Estimated by a model fitted to DFT

## θ-Al2O3, Cl_O–V_O pair [-1]
ML-r2SCAN results
kinetic barrier to long-range diffusion: 4.67 eV